# Surrogate-model predictions for materials that may not exist (not first-principles results)

Task: estimate the ML-r²SCAN result for a-W–Se–S (12 at.% W, 54 at.% Se and 34 at.% S) (remark: a learned potential made the glass).
Answer: static dielectric constant 8.0